| compound | functional | remark | predicted Tauc gap [eV] |
|---|---|---|---|
| germanium-selenium-sulfur glass (19 at.% Ge, 67 at.% Se and 14 at.% S) | ML-r2SCAN with HSE06's shift | a learned potential made the glass; this method failed a lab check | 1.81 |
| Si18Zr15.3O66.7 glass | ML-r2SCAN with HSE06's shift | a learned potential made the glass; this method failed a lab check | 5.63 |
| Si27.7Zr7.4O54.5N10.4 glass | ML-r2SCAN with HSE06's shift | a learned potential made the glass; this method failed a lab check | 4.66 |
| germanium-tellurium-selenium glass (16 at.% Ge, 44 at.% Te and 40 at.% Se) | ML-r2SCAN with HSE06's shift | a learned potential made the glass; this method failed a lab check | 0.93 |
| amorphous Ga62In29Zr9 oxide | ML-r2SCAN with HSE06's shift | a learned potential made the glass; this method failed a lab check | 3.10 |
| tin-arsenic-antimony-tellurium glass (5 at.% Sn, 31 at.% As, 19 at.% Sb and 45 at.% Te) | ML-r2SCAN with HSE06's shift | a learned potential made the glass; this method failed a lab check | 0.52 |
| Si30.8Ca3.8O65.4 glass | ML-r2SCAN with HSE06's shift | a learned potential made the glass; this method failed a lab check | 7.14 |
| Nb19.9Sc12.2O67.9 glass | ML-r2SCAN with HSE06's shift | a learned potential made the glass; this method failed a lab check | 4.34 |
| gallium-silicon-selenium glass (45 at.% Ga, 15 at.% Si and 40 at.% Se) | ML-r2SCAN with HSE06's shift | a learned potential made the glass; this method failed a lab check | 1.30 |
| Zr31Hf5.1O47.3N16.6 glass | ML-r2SCAN with HSE06's shift | a learned potential made the glass; this method failed a lab check | 3.47 |
| In24Sn9.4Zn5.9O60.7 glass | ML-r2SCAN with HSE06's shift | a learned potential made the glass; this method failed a lab check | 2.02 |
| Sn16.2Ga11.8B8.8O63.2 glass | ML-r2SCAN with HSE06's shift | a learned potential made the glass; this method failed a lab check | 3.00 |